Estimates, from a fitted model

For each compound: ML-estimated resistivity [μΩ·cm]; ML-estimated compression modulus [GPa]; ML-estimated room-temperature thermal conductivity [W/(cm K)]
Ni₂AgSe₂ 90, 80, 0.090
YVGe3 150, 106, 0.0365
Sr3Ru4Sn13 210, 74, 0.0404
Sb₂.₁₆Bi₁.₈₄ 77, 37.3, 0.111
Ce₃SnIr₁₅Os 120, 250, 0.068
CeRhIn4.44Sn0.56 31, 79, 0.253
BaFeNiSb2 80, 55, 0.101
ScCrB₄ 64, 223, 0.185
InCu₂Si 12, 103, 0.65
LaFe₂B₂ 78, 117, 0.173
MoH₂OsW₃ 33, 304, 0.257
Rh₂.₂Pb₀.₈ (I4/mcm) 56, 189, 0.151
SiMn₅O₂ 260, 115, 0.0409
GeFe₂ 130, 155, 0.091
Tl5Se3 220, 23.1, 0.0087
Ta₇Fe₃In₈ 110, 144, 0.0399
Zr2Si2N3 (C2/m) 73, 175, 0.164
La3ZnO 42, 62, 0.192
Zn₂CuPt 7.8, 152, 0.98
TaTe₀.₂₅Se₁.₇₅ 300, 49.3, 0.0361
Ag₉Cu₂Rh (P4/mmm) 6.4, 117, 1.15
Fe₀.₂₃Ni₀.₇₇ 6.3, 183, 1.26
Zr₃C₂O 36, 220, 0.325
CePdIn3.01Al0.99 37, 78, 0.215
Te₄PtAu (P2/c) 180, 53, 0.0159
Ni₃Si₂S₂ 51, 109, 0.169
TbNi₆Sn₄Ge₂ 47, 125, 0.175
VPd 26, 191, 0.362
NRbSr₃ (P6₃/mmc) 80, 13.5, 0.085
Ti₃Si₀.₁₇Ge₀.₈₃C₂ 26, 183, 0.346
Au₃Sb₇ 52, 80, 0.158
CsRh₂Se₂ 180, 39.4, 0.0436